Surrogate-model predictions

[ML-estimated r2SCAN] SiC in P63mc, Mo migration by the interstitial mechanism, 4H, charge +2: migration barrier = 3.16 eV